Machine-learning estimates, not calculations

When Fm-3m KI(110) on F-43m LiZnP(110) is calculated with estimated r2SCAN+rVV10, the work of separation is 0.38 J/m².
We ran estimated r2SCAN+rVV10 on Ti2AlN (0001) [P6_3/mmc]/LiBr (100) [Fm-3m] (remark: this method failed a lab check: work of separation) and found that its work of separation is 0.74 J/m².
We ran estimated r2SCAN+rVV10 on ThSe (100) [Fm-3m]/BN (0001) [P6_3/mmc] (remark: this method failed a lab check: work of separation) and found that its work of separation is 0.34 J/m².
We ran estimated r2SCAN+rVV10 on Fm-3m Au(110) on Pm-3m Ti3InN(100) and found that its work of separation is 3.07 J/m².